Machine-learning estimates, not calculations

crystal & theory & remark & work of separation W_sep [J/m^2] \\
\hline
P-31m Ta2N(10-10) on Fm-3m BaS(100) & surrogate r2SCAN+rVV10 & this method failed a lab check: work of separation & 1.37 \\